Estimated by a model fitted to DFT

ML-estimated HSE06 gives the F_O-S_O pair in alpha-quartz SiO2 a pair binding energy (F_O(-1) + S_O(0) → F_O–S_O(-1)) of 0.72 eV.
ML-predicted HSE06 gives interstitial Cr next to interstitial N in silicon a binding energy (positive if they attract) (between neutral defects) of 2.17 eV.
ML-estimated HSE06 predicts that one As atom in place of a host Si atom adjacent to the Al-on-Si substitution in β-Si3N4 (P63/m) has a binding energy for all-neutral constituents of 4.13 eV.
ML-predicted HSE06 gives Mn on Ge's site next to a vacancy of O in α-quartz GeO2 a neutral complex dissociation energy of 0.45 eV.
ML-estimated HSE06 gives Al on Zr's site next to interstitial Li in monoclinic ZrO2 a neutral binding energy of 5.15 eV.
ML-HSE06 predicts that P in place of one Si atom paired with Y in place of one Si atom in zircon (ZrSiO4) has a binding energy (positive if they attract) (P_Si(-1) + Y_Si(-1) → P_Si–Y_Si(-2)) of 0.13 eV.
ML-predicted HSE06 gives a nearest-neighbor pair of an O_i interstitial and P replacing a N atom in wurtzite GaN an energy gain upon P_N(0) + O_i(0) → P_N–O_i(0) of 0.3 eV.
surrogate HSE06 gives the nearest-neighbour configuration of Ti substituting for Cu and S on the O sublattice in cuprite Cu2O a defect-pair binding energy for S_O(0) + Ti_Cu(0) → S_O–Ti_Cu(0) of 0.16 eV.
surrogate HSE06 gives a Na interstitial beside F on the As site in ZB GaAs a binding energy (positive if they attract) (F_As(-2) + Na_i(+1) → F_As–Na_i(-1)) of 1.33 eV.
ML-HSE06 gives tin replacing a zinc atom beside a selenium atom occupying an oxygen site in zincite (ZnO) a binding energy (positive if they attract) (Fermi level at mid-gap) of 0 eV.
surrogate HSE06 gives Hf on Ga's site next to Hf on Ga's site in β-Ga2O3 a charge-neutral pair binding energy of -0.32 eV.
ML-estimated HSE06 gives the O interstitial and one S atom in place of a host Ge atom on neighbouring sites in germanium a charge-neutral pair binding energy of 0.62 eV.
ML-estimated HSE06 predicts that an empty S lattice site paired with substitutional Fe on the Mo site at nearest-neighbour distance in 2H-MoS2 (P63/mmc) has a binding energy (positive if they attract) (Fe_Mo(0) + v_S(-1) → Fe_Mo–v_S(-1)) of 0.14 eV.
ML-HSE06 gives the Cu_i defect paired with the Ta_Hf substitutional defect at nearest-neighbour distance in monoclinic HfO2 a defect-pair binding energy for Ta_Hf(+1) + Cu_i(+2) → Ta_Hf–Cu_i(+3) of -0.36 eV.
estimated HSE06 gives the S_C-Co_i complex in 4H-SiC a binding energy (positive if they attract) (S_C(+2) + Co_i(+1) → S_C–Co_i(+3)) of -1.23 eV.
ML-HSE06 predicts that a complex of a boron atom occupying an aluminum site and a Ni_i interstitial in wurtzite AlN has an energy gain upon B_Al(0) + Ni_i(0) → B_Al–Ni_i(0) of 0.73 eV.
ML-predicted HSE06 predicts that one Cu atom in an interstitial position as a nearest neighbour of an interstitial Be atom in cubic In2O3 has a binding energy when E_F lies at the conduction band's bottom of -0.05 eV.
ML-predicted HSE06 predicts that a complex of substitutional lithium on the zinc sublattice and a Co_i interstitial in zinc-blende ZnS has an equilibrium binding energy at the conduction band's bottom of 0.4 eV.
ML-estimated HSE06 predicts that Sb on Sn's site next to Si on Sn's site in rutile SnO2 has a neutral binding energy of 0.11 eV.
estimated HSE06 gives the Si-on-N substitution next to one Hf atom in place of a host B atom in cubic BN a pair binding energy (Hf_B(+1) + Si_N(-1) → Hf_B–Si_N(0)) of 1.01 eV.
ML-predicted HSE06 predicts that the F_O-P_Al complex in θ-Al2O3 has a binding energy (positive if they attract) (F_O(+1) + P_Al(-2) → F_O–P_Al(-1)) of 2.37 eV.
estimated HSE06 predicts that substitutional bromine on the oxygen sublattice next to interstitial copper in cubic Sc2O3 (Ia-3) has a binding energy associated with Br_O(+1) + Cu_i(+3) → Br_O–Cu_i(+4) of -0.41 eV.
ML-predicted HSE06 gives the Se_O substitutional defect as a nearest neighbour of the Co_i defect in wurtzite BeO a binding energy for Se_O(0) + Co_i(0) → Se_O–Co_i(0) of 0.87 eV.
ML-predicted HSE06 predicts that Be on Ce's site next to a vacancy of O in cubic CeO2 has a binding energy (positive if they attract) (Fermi level at mid-gap) of 1.4 eV.